{"compound": "β-In₀.₂₅Al₀.₇₅GaO₃/β-Al₁.₂₅In₀.₂₅Ga₀.₅O₃ heterostructure, strained to β-Ga₂O₃ (010)", "method": "an ML model of a dielectric-dependent hybrid+SOC", "remark": "this method failed a lab check", "valence band lineup (β-Al₀.₇₅In₀.₂₅GaO₃ measured from β-Al₁.₂₅In₀.₂₅Ga₀.₅O₃) [eV]": 0.15}
{"compound": "BaTiO3/LaGaO3 on La0.5Bi0.5Al0.25Sc0.75O3(001)", "method": "an ML model of a dielectric-dependent hybrid+SOC", "remark": "this method failed a lab check", "valence band lineup (BaTiO₃ measured from LaGaO₃) [eV]": 0.32}
{"compound": "KTaO₃/Ba₀.₅Sr₀.₅Hf₀.₇₅Ti₀.₂₅O₃ heterostructure, strained to KNbO₃ (001)", "method": "an ML model of a dielectric-dependent hybrid+SOC", "remark": "this method failed a lab check", "valence band lineup (KTaO₃ measured from Ba₀.₅Sr₀.₅Hf₀.₇₅Ti₀.₂₅O₃) [eV]": 0.03}
{"compound": "BaTi₀.₇₅Hf₀.₂₅O₃/NaSbO₃ heterostructure, strained to NdGaO₃ (001)", "method": "an ML model of a dielectric-dependent hybrid+SOC", "remark": "this method failed a lab check", "valence band lineup (BaHf₀.₂₅Ti₀.₇₅O₃ measured from NaSbO₃) [eV]": 0.99}
{"compound": "KTaO₃/BiInO₃ heterostructure, strained to Ba₀.₅Pb₀.₅Hf₀.₇₅Sn₀.₂₅O₃ (001)", "method": "an ML model of a dielectric-dependent hybrid+SOC", "remark": "this method failed a lab check", "valence band lineup (KTaO₃ measured from BiInO₃) [eV]": -0.49}
{"compound": "CaSnO₃/Sr₀.₅Ba₀.₅HfO₃ heterostructure, strained to Ba₀.₅Ca₀.₅HfO₃ (001)", "method": "an ML model of a dielectric-dependent hybrid+SOC", "remark": "this method failed a lab check", "valence band lineup (CaSnO₃ measured from Ba₀.₅Sr₀.₅HfO₃) [eV]": -0.21}
{"compound": "PbSnO₃/YLuO₃ heterostructure, strained to Sr₀.₅Ca₀.₅SnO₃ (001)", "method": "an ML model of a dielectric-dependent hybrid+SOC", "remark": "this method failed a lab check", "valence band lineup (PbSnO₃ measured from YLuO₃) [eV]": 0.06}
{"compound": "β-Al₀.₅In₀.₂₅Ga₁.₂₅O₃/β-Ga₁.₅Al₀.₅O₃ heterostructure, strained to β-Al₁.₂₅Ga₀.₇₅O₃ (−201)", "method": "an ML model of a dielectric-dependent hybrid+SOC", "remark": "this method failed a lab check", "valence band lineup (β-Al₀.₅In₀.₂₅Ga₁.₂₅O₃ measured from β-Al₀.₅Ga₁.₅O₃) [eV]": 0.25}
{"compound": "SrTiO₃/Pb₀.₅Ca₀.₅SnO₃ heterostructure, strained to LaInO₃ (001)", "method": "an ML model of a dielectric-dependent hybrid+SOC", "remark": "this method failed a lab check", "valence band lineup (SrTiO₃ measured from Ca₀.₅Pb₀.₅SnO₃) [eV]": -0.15}
{"compound": "β-Al0.25In0.25Ga1.5O3/β-Al0.75Ga1.25O3 on β-Al0.5Ga1.5O3(−201)", "method": "an ML model of a dielectric-dependent hybrid+SOC", "remark": "this method failed a lab check", "valence band lineup (β-Al₀.₂₅In₀.₂₅Ga₁.₅O₃ measured from β-Al₀.₇₅Ga₁.₂₅O₃) [eV]": 0.28}
{"compound": "SrTiO3/NaTaO3 on BaTiO3(001)", "method": "an ML model of a dielectric-dependent hybrid+SOC", "remark": "this method failed a lab check", "valence band lineup (SrTiO₃ measured from NaTaO₃) [eV]": 0.42}
{"compound": "β-Al₀.₅In₀.₂₅Ga₁.₂₅O₃/β-Ga₁.₅Al₀.₅O₃ heterostructure, strained to β-Al₀.₂₅Ga₁.₇₅O₃ (010)", "method": "an ML model of a dielectric-dependent hybrid+SOC", "remark": "this method failed a lab check", "valence band lineup (β-Al₀.₅In₀.₂₅Ga₁.₂₅O₃ measured from β-Al₀.₅Ga₁.₅O₃) [eV]": 0.04}
{"compound": "YInO₃/LaY₀.₂₅Al₀.₇₅O₃ heterostructure, strained to LaAlO₃ (001)", "method": "an ML model of a dielectric-dependent hybrid+SOC", "remark": "this method failed a lab check", "valence band lineup (YInO₃ measured from LaAl₀.₇₅Y₀.₂₅O₃) [eV]": 0.29}
{"compound": "CaSnO₃/Pb₀.₅Ba₀.₅HfO₃ heterostructure, strained to GdScO₃ (001)", "method": "an ML model of a dielectric-dependent hybrid+SOC", "remark": "this method failed a lab check", "valence band lineup (CaSnO₃ measured from Ba₀.₅Pb₀.₅HfO₃) [eV]": -1.28}
{"compound": "KTaO3/SrZr0.5Ge0.5O3 on NdGaO3(001)", "method": "an ML model of a dielectric-dependent hybrid+SOC", "remark": "this method failed a lab check", "valence band lineup (KTaO₃ measured from SrZr₀.₅Ge₀.₅O₃) [eV]": 0.12}
{"compound": "Ba₀.₅Pb₀.₅Hf₀.₂₅Ti₀.₇₅O₃/PbTi₀.₇₅Sn₀.₂₅O₃ heterostructure, strained to PrScO₃ (001)", "method": "an ML model of a dielectric-dependent hybrid+SOC", "remark": "this method failed a lab check", "valence band lineup (Ba₀.₅Pb₀.₅Hf₀.₂₅Ti₀.₇₅O₃ measured from PbSn₀.₂₅Ti₀.₇₅O₃) [eV]": -0.30}